Approximate values: calculated results with some random noise added.

The predicted (2+/-) thermodynamic transition level above the valence band edge for a N substitutional on O next to a N substitutional on O (N_O–N_O) in MgO, using approximate HSE06, is 2.2 eV.
With exchange and correlation described by approximate r²SCAN, the migration energy barrier E_m parallel to the (0 0 1) plane for Si diffusing interstitially in corundum Al2O3 (R-3c, net charge 0) is about 2.20 eV.
For a system consisting of interstitial H at the In0.25Ga0.75As/GaAs(001) interface (1.56×10¹⁴ per cm²), the approximate r²SCAN segregation energy from bulk In0.25Ga0.75As is about 0.07 eV.
With approximate HSE06, the binding energy (isolated defects minus complex) for neutral pair from neutral constituents for a Te substitutional on As next to a Si substitutional on In (Te_As–Si_In) in CuAu-I ordered In0.5Ga0.5As (an ordered alloy) is -0.20 eV.
In the case of an O-on-N antisite next to a F substitutional on O (O_N–F_O) in Si2N2O (Cmc21), the metastable (+/0) thermodynamic transition level above the valence band edge from approximate HSE06 is 1.67 eV.
